Estimates, from a fitted model

Typical value at room temperature, ML-estimated Young's modulus of zirconium monogermanide (ZrGe): 173 GPa
Typical value at room temperature, ML-estimated Young's modulus of I-42d MgTiNi2Bi1.94P0.06: 112 GPa
Typical value at room temperature, ML-estimated Young's modulus of EuNiSi2: 147 GPa
Typical value at room temperature, ML-estimated Young's modulus of Si0.96Sn0.04: 139 GPa
Typical value at room temperature, ML-estimated Young's modulus of Co13Zn126: 156 GPa
Typical value at room temperature, ML-estimated Young's modulus of Ta4MgC3: 307 GPa
Typical value at room temperature, ML-estimated Young's modulus of Hf0.68Nb0.32P2: 209 GPa